Estimates, from a fitted model

Table. ML-estimated bulk modulus [gigapascals].
NaSm2SBrO4, 68
YNi₂Ge₂C, 142
Cr2Ga2C, 135
hexagonal S₂AlNi₉ (P6/mmm), 172
cubic Ru₂HO₆ (Fd3̄m), 114
CaCe₅Se₆S₄, 68
Cu₂NiCl₆, 20.4
CeIr, 109
BaPr₂P₂O₇, 87
Al₂.₀₁GeSe₂.₈F₃.₂H₀.₄₃, 22.5
P21/c Fe2S1.2O1.8, 75
Lu₂CCl, 96
Dy₀.₀₄Sm₁.₉₆Sn₂O₇, 196
Cu₂Ir, 207
Mg0.995Al0.005O, 163
Fe₀.₉₉Pb₀.₀₁AsS, 124